Surrogate-model predictions

{"compound": "hexagonal Co(0001)/Zr₃GeO₈(001) interface", "method": "ML-estimated r2SCAN+rVV10", "remark": "this method failed a lab check: work of separation", "work of separation [J/m²]": 1.44}
{"compound": "Ga(111)/YCu₅(112̄1) interface", "method": "ML-estimated r2SCAN+rVV10", "work of separation [J/m²]": 2.68}
{"compound": "AcH₂(111)/InP(110) interface", "method": "ML-estimated r2SCAN+rVV10", "remark": "this method failed a lab check: work of separation", "work of separation [J/m²]": 1.25}
{"compound": "Y(0001) on NbC(110) (rock salt structure)", "method": "ML-estimated r2SCAN+rVV10", "remark": "this method has passed no lab check, and failed one on pairs that react", "work of separation [J/m²]": 4.31}
{"compound": "PtF₄(100)/Ge(100) interface", "method": "ML-estimated r2SCAN+rVV10", "work of separation [J/m²]": 2.29}
{"compound": "NbSb₂(201̄)/ZrRu(100) interface", "method": "ML-estimated r2SCAN+rVV10", "work of separation [J/m²]": 3.04}
{"compound": "Pnma HfSi(210) on P6/mmm YSi2(10-11)", "method": "ML-estimated r2SCAN+rVV10", "work of separation [J/m²]": 1.82}
{"compound": "ThGe(100)/MgBe₂N₂(0001) interface", "method": "ML-estimated r2SCAN+rVV10", "remark": "this method failed a lab check: work of separation", "work of separation [J/m²]": 0.68}
{"compound": "Tc(0001)/Cu₆Sn₅(001) interface", "method": "ML-estimated r2SCAN+rVV10", "work of separation [J/m²]": 3.07}
{"compound": "LaSn₃(111)/Ti₃Al(0001) interface", "method": "ML-estimated r2SCAN+rVV10", "work of separation [J/m²]": 2.68}
{"compound": "Ta(110)/Nb₂Se(001) interface", "method": "ML-estimated r2SCAN+rVV10", "work of separation [J/m²]": 3.01}
{"compound": "Pm-3m KHgF3(110) on Pnma YScO3(100)", "method": "ML-estimated r2SCAN+rVV10", "work of separation [J/m²]": 1.94}
{"compound": "MoO₂(1̄01)–Ba(110) interface", "method": "ML-estimated r2SCAN+rVV10", "remark": "this method has passed no lab check, and failed one on pairs that react", "work of separation [J/m²]": 2.21}
{"compound": "YCo₅(0001)/Cu₂GeTe₃(101) interface", "method": "ML-estimated r2SCAN+rVV10", "work of separation [J/m²]": 2.45}
{"compound": "SrPd₂(111)/MgB₉N(0001) interface", "method": "ML-estimated r2SCAN+rVV10", "remark": "this method failed a lab check: work of separation", "work of separation [J/m²]": 2.42}
{"compound": "Pnma TiB(001) on Im-3m V(100)", "method": "ML-estimated r2SCAN+rVV10", "work of separation [J/m²]": 7.09}